Machine-learning estimates for known or invented materials.

Compound; Symmetry; System; Functional; Remark; Result
tetragonal TaNiPd₂; I4/mmm; -; ML-r²SCAN; -; estimated band gap 0.0 eV
orthorhombic VMn₃Ga₄; Pmmm; -; ML-r²SCAN; -; energy of formation -0.2 eV per atom
monoclinic Na₂H₆SO₆Cl₂; P2₁/c; -; ML-r²SCAN; without LO-TO splitting; top optical phonon 3595 cm⁻¹
gold (001)/scheelite-structured calcium tungstate (001) interface; -; -; ML-r²SCAN+rVV10; this method failed a lab check; work of separation 0.5 J/m²
orthorhombic Ca₂SiO₄; Pnma; calcium interstitial migration, ion charge: 2, path: the easiest; ML-r²SCAN on a learned potential's paths; -; migration barrier 0.7 eV
tetragonal AlCu₈AgSn; I4/m; -; ML-r²SCAN; -; plasma frequency 6.8 eV
Mn3Ni12Ge; P4/mmm; (102) surface; ML-RPBE; -; work function 4.5 eV
monolayer bismuth selenide supported on zinc (0001); -; -; ML-r²SCAN+rVV10; -; unrelaxed work of separation 0.4 J/m²